Task: estimate the ML-DFT (r2SCAN) result for GaPtAu14 (Amm2).
Answer: highest plasma frequency 6.48 eV

Task: estimate the ML-DFT (r2SCAN) result for HfMg2Mn9 (R-3m).
Answer: highest plasma frequency 1.59 eV

Task: estimate the ML-DFT (r2SCAN) result for Ba2FeIn3Sn6V6 (Pmmn).
Answer: highest plasma frequency 2.26 eV

Task: estimate the ML-DFT (r2SCAN) result for TiAl2Co5Ni3Ag2 (P-4m2).
Answer: highest plasma frequency 4.15 eV

Q: What does ML-DFT (r2SCAN) give for Mg5Sn6Zn (Cmmm)?
A: The highest plasma frequency is 8.58 eV.

Q: What does ML-DFT (r2SCAN) give for Mg9Ga8Si4Pd3 (P4/mmm)?
A: The highest plasma frequency is 5.45 eV.

Task: estimate the ML-DFT (r2SCAN) result for Co3In2Zn (P4/mmm).
Answer: highest plasma frequency 3.30 eV

Task: estimate the ML-DFT (r2SCAN) result for H2PdY2 (I4/mmm).
Answer: highest plasma frequency 4.83 eV

Task: estimate the ML-r²SCAN+rVV10 result for Ca3MgSb (P2_1/m).
Answer: highest plasma frequency 2.52 eV

Task: estimate the ML-DFT (r2SCAN) result for CuNiTe2 (P-1).
Answer: highest plasma frequency 4.32 eV

Q: What does ML-DFT (r2SCAN) give for Au4BiIn10Pt15 (P2/m)?
A: The highest plasma frequency is 5.59 eV.

Q: What does ML-DFT (r2SCAN) give for CrPd4Te7 (R-3c)?
A: The highest plasma frequency is 3.33 eV.